ML estimates for real and hypothetical materials (not calculations):

Q: What does ML-r2SCAN+rVV10 with HSE06 band edges give for a Sb(0001) coating on zircon-structured HfSiO4(100)?
A: The electron barrier is 2.67 eV.

Q: What does ML-r2SCAN+rVV10 with HSE06 band edges give for a Sb(0001) coating on La-terminated X1 oxyorthosilicate-structured La2SiO5(010)?
A: The electron barrier is 3.06 eV.